Learned estimates of DFT results for real and hypothetical materials

ML-r2SCAN meta-GGA run on Ga2LuAs3O12 in P63/m, (0001) surface finished: valence band maximum below the vacuum level = 7.12 eV
ML-HSE06 hybrid DFT run on (20-21) hexagonal ordered W0.875Mo0.125Se2 surface in P-6m2, from the bulk band edges finished: valence band maximum below the vacuum level = 5.21 eV
ML-r2SCAN with hybrid band edges run on Ti0.8La0.2O1.9 on top of ML MoTe2 (remark: a learned potential made the glass; this method failed a lab check) finished: conduction band offset (CBO, the insulator relative to the semiconductor) = 0.51 eV
ML-r2SCAN+rVV10 with HSE06 band edges run on P-43m Cu3VS4(100) on Pnnm RuP2(101) finished: ΔE_v (film relative to the substrate) = -0.64 eV
ML-r2SCAN meta-GGA run on RhIn on AlAs(001) finished: interfacial energy per unit area (γ_int) = 0.77 J m-2
an ML model of the study of adsorption in HSE06+D4 (starting from r2SCAN's structures) run on Hf2Al3GaP2 in P63mc, (10-12) surface finished: energy of adsorption of hydrogen from D4-corrected HSE06 = -0.79 eV
ML-r2SCAN+rVV10 run on Ca2N/ML GaSe finished: unrelaxed interfacial cleavage energy = 1.47 J m-2
ML-r2SCAN meta-GGA run on amorphous SiO2/HfO2 with a mixed-oxide dipole layer (50% Tm, 50% Nb) (remark: a learned potential made the glass; this method failed a lab check; the HfO2 is largely crystalline) finished: threshold voltage shift ΔV_th = -0.081 V
ML-r2SCAN+rVV10 run on SiO2-HfO2-Y2O3 glass (34.1 mol% HfO2 and 13.6 mol% Y2O3, balance SiO2) (remark: a learned potential made the glass) finished: Young's modulus = 97 GPa
ML-r2SCAN+rVV10 run on monoclinic RbLi2ErI6 in C2 finished: static dielectric constant κ = 7.6
ML-r2SCAN+rVV10 run on bilayer NbSnTe2 (remark: this method failed a lab check) finished: separation energy per unit area = 0.407 J m-2
ML-r2SCAN+rVV10 run on amorphous silicon aluminum oxynitride (Al/(Si+Al) = 0.36, N/(N+O) = 0.6) (remark: a learned potential made the glass) finished: formation energy = -1.85 eV/atom
ML-r2SCAN meta-GGA run on orthorhombic manganese diphosphide (MnP2) in Pnnm finished: shear modulus G = 109 GPa
ML-r2SCAN+rVV10 run on MgCl2 bilayer (remark: this method failed a lab check) finished: separation energy per unit area = 0.168 J m-2
an ML model of the study of adsorption in HSE06 (starting from r2SCAN's structures) run on (01-18) rhombohedral V8Cr4PtN7 surface in R-3m finished: E_ad of O using HSE06 = -1.65 eV
ML-r2SCAN meta-GGA run on orthorhombic TbPdAl finished: incompressibility = 103 GPa
ML-r2SCAN meta-GGA run on tetragonal Ni3Au2 in I4/mmm finished: estimated band-gap energy = 0.00 eV
ML-RPBE run on Sc4Al3Sn in Pmm2, (001) surface finished: E_ad of S using RPBE = -2.45 eV
ML-r2SCAN+rVV10 with HSE06 band edges run on TaB2(10-11) [P6/mmm]/BaI2(001) [Pnma] Schottky contact, fit 3 (remark: this method failed a lab check) finished: electron injection barrier = 1.60 eV
ML-r2SCAN+rVV10 with HSE06 band edges run on Ga(010) on top of ZnWO4(010) finished: electron injection barrier = 0.47 eV
ML-r2SCAN meta-GGA run on (11-20) trigonal MgBaS2 surface in P3m1 finished: valence band maximum below the vacuum level = 4.84 eV
ML-r2SCAN+rVV10 with HSE06 band edges run on Ti(0001)/ML h-BN (remark: this method failed a lab check) finished: electron injection barrier = 1.91 eV
ML-r2SCAN+rVV10 run on (IO)2SO4 bilayer (remark: this method failed a lab check) finished: separation energy per unit area = 0.266 J m-2
ML-r2SCAN+rVV10 run on cubic CuAuIn3Bi4 in P-43m finished: formation energy = 0.03 eV/atom